Task: estimate the ML-r²SCAN shifted to the HSE06 gap result for Ca2Pd(AsO4)2 in C2/m, monoclinic.
Answer: refractive-index anisotropy at 589 nm 0.131